Estimates for ideal, clean interfaces

Pm-3m Pd3Sn(110) covered by Immm V3B4(110)
functional: ML-r2SCAN+rVV10
work of interfacial separation: 3.5 J/m^2

P63/mmc C(0001) covered by I4/mcm Fe2B(001)
functional: ML-r2SCAN+rVV10
work of interfacial separation: 1.01 J/m^2

Pm-3m HfRu(110) covered by R-3m PdCoO2(01-15)
functional: ML-r2SCAN+rVV10
work of interfacial separation: 3.78 J/m^2

P6/mmm HfB2(11-20) covered by P213 PdGa(100)
functional: ML-r2SCAN+rVV10
work of interfacial separation: 2.98 J/m^2

Pm-3m SrTl(110) covered by Fm-3m YH2(110)
functional: ML-r2SCAN+rVV10
work of interfacial separation: 1.2 J/m^2

Pnma PdGe(101) covered by P63/mmc Re(0001)
functional: ML-r2SCAN+rVV10
work of interfacial separation: 3.58 J/m^2

P63/mmc V2GaC(10-10) covered by P63/mmc Ru2B3(10-10)
functional: ML-r2SCAN+rVV10
work of interfacial separation: 3.4 J/m^2

P-4m2 InGaP2(100) [zincblende (110)] covered by Fd-3m Co3O4(110)
functional: ML-r2SCAN+rVV10
work of interfacial separation: 1.68 J/m^2

Pm-3n Nb3Ge(111) covered by Pnma TiSi(001)
functional: ML-r2SCAN+rVV10
work of interfacial separation: 3.78 J/m^2

P63/mmc TaS2(0001) covered by Fm-3m LaH2(111)
functional: ML-r2SCAN+rVV10
work of interfacial separation: 2.28 J/m^2

P43212 Cu2S(101) covered by Pnma NdScO3(001)
functional: ML-r2SCAN+rVV10
work of interfacial separation: 0.98 J/m^2

P-3m1 La2O3(0001) covered by P63mc ZnS(0001)A [4H polytype]
functional: ML-r2SCAN+rVV10
work of interfacial separation: 1.07 J/m^2